These calculated values have been blurred a little, so none is exact.

Method: approximate r2SCAN; property: metastable (-1/0) acceptor level above the valence band; structure: the (O_{i}–Ge_{Zr}) defect complex in baddeleyite (zirconium(IV) oxide); value: about 2.23 eV.
Approximate HSE06 puts the association energy (energy released on pairing) for EF at the VBM for the (Vac_{Sb}–Ga_{Sb}) defect complex in cubic gallium(III) antimonide (remark: Ga_Sb–v_Sb(0) may not be converged; Ga_Sb–v_Sb can rearrange into a lower defect; Ga_Sb(0) may not be converged; v_Sb can rearrange into a lower defect) at about 0.7 eV.
For the conduction band lineup (film measured from the substrate) of zirconium diselenide (0001) [P-3m1] with a CuPN2 (110) [I-42d] overlayer, approximate r2SCAN+rVV10 with HSE06 band edges yields 2.31 eV.
For GaN/In0.25Al0.75N on ZnO(0001), the conduction band lineup (second layer measured from the first layer) expected from approximate HSE06+SOC is about 0.29 eV.
For the (Cu_{i}–Ba_{Hf}) defect complex in monoclinic hafnium(IV) oxide (P2_1/c) (remark: Ba_Hf–Cu_i(+3) may not be converged; the host may rearrange around Ba_Hf–Cu_i(+3); the host may rearrange around Ba_Hf(+1); a lower state of Ba_Hf(+1) may be missing), approximate HSE06 gives the association energy (energy released on pairing) for Fermi level at the host's own trapped hole's level as about -0.43 eV.
With exchange and correlation described by approximate r2SCAN, the segregation energy from bulk Si for substitutional Be on Ge or Si sites at the Ge/Si(110) interface (at a coverage of 0.8 × 10¹⁴ atoms cm⁻²) is -1.21 eV.
The approximate r2SCAN+rVV10 with HSE06 band edges value of the conduction band lineup (film measured from the substrate) for AgLaOS (001) [P4/nmm] with an iron diarsenide (101) [Pnnm] overlayer is about -0.81 eV.
